Estimates, from a fitted model

# ML-estimated formation enthalpy [eV/atom]; ML-estimated modulus of compression [GPa]; ML-estimated Debye characteristic temperature [K]
Al₂MnHg is -0.16 93 290
Dy₀.₃₇Tm₀.₆₃Al₂ is -0.53 85 380
Ta8Ag is 0.03 194 250
Ni₂MnAu is -0.17 150 280
GdI is -1.27 33.3 160
vanadium(V) chloride is -1.08 9.5 170
ZnH₈Cl₂O₄ is -1.13 23.0 310
K2RbLuBr6 is -2.11 14.1 140
IS2 is 0.01 10.5 140
CsGe₃ is -0.19 23.2 180
Li₆In₂NiS₇ is -1.14 41.1 330
Na₉TlTe₅ is -0.96 20.8 190
LaAu₃ is -0.65 89 160
MgGe is -0.21 54 350
HO₄Re is -1.43 18.9 220
SrAs₂ is -0.82 41.6 240